# Surrogate-model predictions for materials that may not exist (not calculations)

## amorphous SiO2/HfO2 with an oxide layer of Ho
ML-r2SCAN meta-GGA results
remark: a learned potential made the glass; this method failed a lab check; the HfO2 is largely crystalline
threshold-voltage change (ΔV<sub>TH</sub>): -0.340 V